The (011̄2) surface of NdTh (R3̄m) was studied in ML-r2SCAN, where its surface formation energy equals 0.97 J/m².
Within ML-r²SCAN+rVV10 with HSE06 band edges, Li replacing Cd (Li_{Cd}) in Cu₂CdGeTe₂Se₂ (C2) (in the growth that favours it most) (remark: further charges may be stable) is found to have a formation energy with the Fermi level at midgap of 0.15 eV.
BaCa2WN4 (Pbca) was studied in ML-r2SCAN, where its mh* equals 7.2 m_0.
Within ML-HSE06 on a learned potential's paths, O migration by the vacancy mechanism in Sc7GaO12 (C2/c) (charge: -2, path: the easiest) is found to have a migration barrier of 1.02 eV.
Within ML-r2SCAN, the (0001) surface of Y3TiPd4 (P-62m) is found to have a surface formation energy of 1.27 J/m².
Within ML-r2SCAN, Cs₂MoO₂F₄ (P2₁/c) is found to have a modulus of rigidity (G) of 9.5 GPa.
Within ML-r2SCAN, La₅Al₃ (I4/mcm) is found to have a modulus of rigidity (G) of 17.3 GPa.
ThV₆Co₂Sn₂Te₁₇ (Pmc2₁) was studied in ML-HSE06, where its predicted VBM–CBM gap equals 0.08 eV.
CuIr on amorphous Al2O3 was studied in ML-r2SCAN (remark: a learned potential made the glass; this method failed a lab check), where its effective work function equals 4.44 eV.
KRb₃Mg₂InH₉ (P1̄) was studied in ML-r2SCAN, where its mh* equals 1.69 m_0.
InₓGa₁₋ₓAs (x = 0.4375)/InₓAl₁₋ₓP (x = 0.375), pseudomorphic on GaAs(110) was studied in ML-HSE06+SOC (remark: this method failed a lab check), where its valence band offset ΔEv (positive if lower in In₀.₃₇₅Al₀.₆₂₅P) equals 1.00 eV.
Within ML-r²SCAN with HSE06 band edges, a Zr-on-Sc antisite defect (Zr_{Sc}) in Sc₂Zr₂O₇ (C2/m) (in the growth that favours it most) (remark: further charges may be stable) is found to have a formation energy with the Fermi level at midgap of -1.40 eV.
The (001) surface of Li4Ca2MgHf2N6 (C2/m) (from the bulk band edges) was studied in ML-HSE06, where its ionization energy equals 2.81 eV.
amorphous Al51Si38La11 oxide was studied in ML-r2SCAN (remark: a learned potential made the glass), where its energy of formation equals -3.12 eV per atom.
NaMn₂(PO₄)(P₂O₇) (R3̄) was studied in ML-r2SCAN, where its B0 equals 83 GPa.
Within ML-r²SCAN+rVV10 with HSE06 band edges, Rh on Ge's site in CaAg2GeSe4 (P21/m) (in the growth that favours it most) (remark: further charges may be stable) is found to have a formation energy with the Fermi level at midgap of 1.42 eV.